# Approximate values from a learned model for real and hypothetical materials

At the ML-r2SCAN meta-GGA level, orthorhombic Na3AsO2S2 (space group No. 44) shows an electron effective mass of 0.5 m_e.
According to ML-r2SCAN meta-GGA, a-Zn-Se-As (42 at.% Se and 15 at.% As, balance Zn) (remark: a learned potential made the glass) has a static dielectric constant of 13.
According to ML-r2SCAN meta-GGA, Ti5RhIr6 (space group Immm) has an estimated band gap of 0.0 eV.
According to ML-r2SCAN meta-GGA, monoclinic CaMnZnP2 (space group No. 14) (at T = 300 K) has an isotopically pure lattice thermal conductivity of 5 W/(m K).
At the ML-r2SCAN meta-GGA level, Al and Ti on each other's sites in CaTi2Al20 (space group Cccm) (charge: 0) shows an energy to exchange two nearby atoms of 1.5 eV.
According to ML-r2SCAN with HSE06 band edges, a vacant arsenic site in trigonal Cs9Ga3Sb4As8 (space group No. 150) (remark: further charges may be stable) has a transition level above valence band (+1/0) of 0.7 eV.
According to ML-r2SCAN0, monoclinic TiP2O7 (space group No. 15) (remark: without LO-TO splitting) has a highest zone-center phonon of 1298 cm-1.
According to ML-r2SCAN meta-GGA, amorphous aluminum silicon lanthanum oxide (Al0.52Si0.27La0.21O1.635) (remark: a learned potential made the glass) has a formation energy of -3.2 eV/atom.
According to ML-r2SCAN+rVV10, the (110) surface of Li2GeS3 (space group Cmc21) has a surface energy of 0.5 J/m2.
At the ML-r2SCAN meta-GGA level, a dilute Si solute in tetragonal Sn (space group No. 141) shows a heat of solution from its element of 0.9 eV.
According to ML-r2SCAN with HSE06 band edges, As on Al's site in YAl2N3 (space group P2/c) (in the growth that favours it most) (remark: further charges may be stable) has a formation energy with Fermi level in mid gap of 2.3 eV.
At the ML-r2SCAN meta-GGA level, monoclinic Ca4IrGa (space group No. 15) shows a formation energy of -0.4 eV/atom.
At the ML-r2SCAN meta-GGA level, monoclinic Cs5Y4LuS5O5 (space group No. 7) shows a formation energy of -2.6 eV/atom.
According to ML-r2SCAN+rVV10, the (105) surface of Y3As2Se (space group Immm) has a surface energy of 1.0 J/m2.
At the ML-r2SCAN and r2SCAN+rVV10 level, BaIn2Se4 (space group Cccm) shows a static dielectric constant of 10.
According to ML-r2SCAN+rVV10, the RbBr(100) [Fm-3m]/Au(111) [Fm-3m] interface (remark: this method failed a lab check) has a work of separation of 0.5 J/m².